non-crystalline La0.5Al0.36Ba0.14O0.84N0.39 was studied in ML-r2SCAN with HSE06's shift (remark: a learned potential made the glass; this method failed a lab check), where its estimated optical band gap (Tauc) equals 3.28 eV.